# ML estimates for known or invented materials

[ML-r2SCAN] K3Tb(PO4)2 [#11]: vibrational free energy (50 K) = 75.8 meV/atom